Mg6Pt5Au in Cmmm
functional: ML-r2SCAN meta-GGA
Fermi-surface rms average of v_F: 11.3 ×10⁵ m/s

PdCuSb in Cmce
functional: ML-r2SCAN meta-GGA
Fermi-surface rms average of v_F: 6.54 ×10⁵ m/s